Estimated by a model fitted to DFT

Calculations on the SrZn<sub>2</sub>P<sub>2</sub> (0001)/B (01-12) interface with estimated r²SCAN+rVV10 yield a work of separation of 2.12 J/m².

Calculations on the Pt (110)/CrO<sub>2</sub> (100) interface with estimated r²SCAN+rVV10 yield a work of separation of 1.82 J/m².

Calculations on Cmcm BaCu4S3(010) on R-3m NaHoS2(0001) with estimated r²SCAN+rVV10 yield a work of separation of 0.96 J/m².

Calculations on the Nb (100)/BAs (110) interface with estimated r²SCAN+rVV10 (remark: this method failed a lab check: work of separation) yield a work of separation of 3.15 J/m².

Calculations on the YCrO<sub>3</sub> (100)/Ba<sub>4</sub>As<sub>2</sub>O (001) interface with estimated r²SCAN+rVV10 yield a work of separation of 1.36 J/m².

With estimated r²SCAN+rVV10, we obtain for Co (0001) deposited on SiO<sub>2</sub> (110) (rutile structure) (remark: this method failed a lab check: a work of adhesion's change between two substrates) a work of separation of 1.16 J/m².

With estimated r²SCAN+rVV10, we obtain for the Ta<sub>2</sub>N (0001)/CaTe (100) interface (remark: this method failed a lab check: work of separation) a work of separation of 1.61 J/m².

With estimated r²SCAN+rVV10, we obtain for Au (111) deposited on Sn-terminated Ti<sub>2</sub>SnC (0001) (211 MAX structure) (remark: this method has passed no lab check, and failed one on pairs that react) a work of separation of 1.74 J/m².

Calculations on Zn (0001) deposited on C (0001) (graphite structure) with estimated r²SCAN+rVV10 (remark: this method failed its lab check) yield a work of separation of 0.31 J/m².

Calculations on Be (0001) deposited on Sc-terminated ScB<sub>2</sub> (0001) (aluminium diboride structure) with estimated r²SCAN+rVV10 (remark: this method has passed no lab check, and failed one on pairs that react) yield a work of separation of 3.23 J/m².

With estimated r²SCAN+rVV10, we obtain for Hf (0001) deposited on NbB (111) (CrB structure) (remark: this method has passed no lab check, and failed one on pairs that react) a work of separation of 4.71 J/m².

Calculations on P4/mmm CuAu(110) on Cmcm AgCuS(100) with estimated r²SCAN+rVV10 (remark: this method failed a lab check: work of separation) yield a work of separation of 1.43 J/m².

Calculations on the Al (100)/CuS (0001) interface with estimated r²SCAN+rVV10 yield a work of separation of 1.58 J/m².

With estimated r²SCAN+rVV10, we obtain for the PdSi (011)/Nd<sub>2</sub>O<sub>3</sub> (01-11) interface (remark: this method failed a lab check: work of separation) a work of separation of 1.42 J/m².

Calculations on the Pd<sub>2</sub>Ge (10-10)/ZrGe<sub>2</sub> (001) interface with estimated r²SCAN+rVV10 yield a work of separation of 2.62 J/m².

Calculations on the MoC (11-20)/Ni<sub>3</sub>B (010) interface with estimated r²SCAN+rVV10 yield a work of separation of 4.63 J/m².

Calculations on the NbSi<sub>2</sub> (10-10)/Sr<sub>2</sub>Ta<sub>2</sub>O<sub>7</sub> (010) interface with estimated r²SCAN+rVV10 (remark: this method failed a lab check: work of separation) yield a work of separation of 1.08 J/m².

With estimated r²SCAN+rVV10, we obtain for Pnma CaSnO3(001) on Pm-3m SrTiO3(100) a work of separation of 1.47 J/m².

With estimated r²SCAN+rVV10, we obtain for the Te<sub>2</sub>O<sub>5</sub> (10-1)/KNdTe<sub>2</sub> (0001) interface a work of separation of 0.9 J/m².

With estimated r²SCAN+rVV10, we obtain for Pnma PtSi(011) on P4/nmm LaOF(101) (remark: this method failed a lab check: work of separation) a work of separation of 1.21 J/m².

With estimated r²SCAN+rVV10, we obtain for the Rb<sub>2</sub>HgO<sub>2</sub> (110)/KPrS<sub>2</sub> (0001) interface a work of separation of 0.4 J/m².

With estimated r²SCAN+rVV10, we obtain for Cmcm Fe3Al2Si4(001) on P63/mmc MoTe2(0001) (remark: this method failed a lab check: work of separation) a work of separation of 1.18 J/m².

With estimated r²SCAN+rVV10, we obtain for the HfIr<sub>3</sub> (111)/MoSe<sub>2</sub> (0001) interface (remark: this method failed a lab check: work of separation) a work of separation of 1.78 J/m².

Calculations on the AlB<sub>2</sub> (0001)/Hf<sub>2</sub>Si (101) interface with estimated r²SCAN+rVV10 yield a work of separation of 3.79 J/m².

Calculations on the IrAs<sub>3</sub> (110)/Ag<sub>2</sub>ZnSiO<sub>4</sub> (010) interface with estimated r²SCAN+rVV10 yield a work of separation of 1.26 J/m².

Calculations on the CaAg (010)/Ta<sub>2</sub>N (0001) interface with estimated r²SCAN+rVV10 yield a work of separation of 2.29 J/m².

With estimated r²SCAN+rVV10, we obtain for the Sn (101)/fcc Co (111) interface a work of separation of 2.8 J/m².

With estimated r²SCAN+rVV10, we obtain for Pm-3m TmAu(100) on Fm-3m Ag(100) a work of separation of 2.48 J/m².

With estimated r²SCAN+rVV10, we obtain for Pm-3m CsCl(110) on I4/mmm Ba2HfS4(001) a work of separation of 0.31 J/m².

Calculations on the Nb<sub>3</sub>Te<sub>4</sub> (10-10)/MgO (100) interface with estimated r²SCAN+rVV10 (remark: this method failed a lab check: work of separation) yield a work of separation of 0.63 J/m².

Calculations on P6/mmm VB2(10-12) on Pnma SrHfO3(010) with estimated r²SCAN+rVV10 (remark: this method failed a lab check: work of separation) yield a work of separation of 2.62 J/m².

With estimated r²SCAN+rVV10, we obtain for Pd (001) deposited on Ta<sub>3</sub>N<sub>5</sub> (011) (pseudobrookite structure) (remark: this method failed its lab check) a work of separation of 2.1 J/m².